{"formula": "P₀.₉Zr₀.₁O₁.₅₅ on an InGaAs₂ substrate", "xc": "ML-r2SCAN with hybrid band edges", "remark": "a learned potential made the glass; this method failed a lab check", "electron barrier [eV]": 4.67}